Machine-learning estimates, not calculations

When P6_3/mmc Ti2AlC(0001) deposited on Pm-3m NbIr3(100) is calculated with estimated r2SCAN+rVV10, the ideal work of separation (W_sep) is 6.4 J m⁻².
We ran estimated r2SCAN+rVV10 on Fd-3m Si(111) deposited on C2/m Zn2V2O7(110) and found that its ideal work of separation (W_sep) is 2 J m⁻².
We ran estimated r2SCAN+rVV10 on P-6m2 TaN(10-10) deposited on Fm-3m K2Te(111) (remark: this method failed a lab check: work of separation) and found that its ideal work of separation (W_sep) is 0.4 J m⁻².
When Pnma SrHfO3(010) deposited on P-42_1m BaTe3(001) is calculated with estimated r2SCAN+rVV10, the ideal work of separation (W_sep) is 0.5 J m⁻².
We ran estimated r2SCAN+rVV10 on Pm-3m ScAl3(110) deposited on Im-3m Ta(100) and found that its ideal work of separation (W_sep) is 3.8 J m⁻².
When Pm-3m HfRu(110) deposited on Pm-3n Nb3Sn(110) is calculated with estimated r2SCAN+rVV10, the ideal work of separation (W_sep) is 4 J m⁻².
When P-3m1 TiS2(0001) deposited on I-42d CuPN2(100) is calculated with estimated r2SCAN+rVV10, the ideal work of separation (W_sep) is 0.7 J m⁻².
We ran estimated r2SCAN+rVV10 on P6/mmm NdGa2(10-12) deposited on P6_3/mmc Zr2InN(0001) and found that its ideal work of separation (W_sep) is 3 J m⁻².
When P6_3/mmc Ti3AlC2(0001) deposited on R-3m PtTe(0001) is calculated with estimated r2SCAN+rVV10, the ideal work of separation (W_sep) is 2.7 J m⁻².
When P4_2/mnm IrO2(110) deposited on P4_2/mnm CoGa3(100) is calculated with estimated r2SCAN+rVV10, the ideal work of separation (W_sep) is 2.9 J m⁻².
When P4/mbm Nb3Si2(110) on P4/mbm Mo3B2(201) is calculated with estimated r2SCAN+rVV10, the ideal work of separation (W_sep) is 4.7 J m⁻².
We ran estimated r2SCAN+rVV10 on Cmcm ZrGe2(010) deposited on P6_3/mmc MoS2(0001) (remark: this method failed a lab check: work of separation) and found that its ideal work of separation (W_sep) is 1 J m⁻².
We ran estimated r2SCAN+rVV10 on R-3m RbTbSe2(10-14) on R-3m KErS2(0001) and found that its ideal work of separation (W_sep) is 0.3 J m⁻².
When Pnma Co2Si(001) on P42/nmc ZrO2(001) is calculated with estimated r2SCAN+rVV10 (remark: this method failed a lab check: work of separation), the ideal work of separation (W_sep) is 1.4 J m⁻².
When P4/mbm YB4(001) deposited on Fm-3m Cs2SnCl6(100) is calculated with estimated r2SCAN+rVV10 (remark: this method failed a lab check: work of separation), the ideal work of separation (W_sep) is 0.7 J m⁻².
When Pna21 BeSiN2(010) on Cmc21 Ge2ON2(010) is calculated with estimated r2SCAN+rVV10, the ideal work of separation (W_sep) is 3.9 J m⁻².